ML-r2SCAN+rVV10 gives AgAlSeS (Cc) an average LTC at room temperature excluding isotope scattering, from r2SCAN Boltzmann transport calculations of 0.77 W/(m K).